# A fitted model's guesses for real and hypothetical materials

Ca₃₂Cu₃Sn₈Pt (R3̄) by ML-r2SCAN => plasma frequency 1.27 eV
Mg₆PuS₈ (Cmmm) by ML-HSE06 => formation energy -1.62 eV per atom